Estimated by a model fitted to DFT

{"compound": "NiB (110) (Cmcm)/Zr9S2 (101) (I41/amd)", "method": "surrogate r²SCAN+rVV10", "work of separation per unit area [J/m2]": 4.55}
{"compound": "Al (110) (Fm-3m)/VN (100) (Fm-3m)", "method": "surrogate r²SCAN+rVV10", "work of separation per unit area [J/m2]": 1.3}
{"compound": "Mg (10-11) (P63/mmc)/HfRu (110) (Pm-3m)", "method": "surrogate r²SCAN+rVV10", "work of separation per unit area [J/m2]": 2.67}
{"compound": "P63/mmc CuS(0001) on P63mc GaN(0001)B", "method": "surrogate r²SCAN+rVV10", "remark": "this method failed a lab check: work of separation", "work of separation per unit area [J/m2]": 2.22}
{"compound": "GeO2 (101) (P42/mnm)/Rb2Te (111) (Fm-3m)", "method": "surrogate r²SCAN+rVV10", "work of separation per unit area [J/m2]": 0.35}
{"compound": "CoSn (10-10) (P6/mmm)/Y5Ge3 (10-10) (P63/mcm)", "method": "surrogate r²SCAN+rVV10", "work of separation per unit area [J/m2]": 2.6}
{"compound": "PtS (101) (P42/mmc)/Pr2O2S (0001) (P-3m1)", "method": "surrogate r²SCAN+rVV10", "work of separation per unit area [J/m2]": 0.93}
{"compound": "NbO (100) (Pm-3m)/Ho (0001) (P63/mmc)", "method": "surrogate r²SCAN+rVV10", "work of separation per unit area [J/m2]": 3.14}